Estimated by a model fitted to DFT

film of Zr₃AlN(001) on CuAu₃(111) | ML-r2SCAN+rVV10 | work of separation 3.21 J/m²
film of Ir₃Si₄(100) on SrMg(100) | ML-r2SCAN+rVV10 | work of separation 2.51 J/m²
film of BaPd(111) on HfRu(110) | ML-r2SCAN+rVV10 | work of separation 2.22 J/m²
film of RuAl(100) on MnIr(110) | ML-r2SCAN+rVV10 | work of separation 5.35 J/m²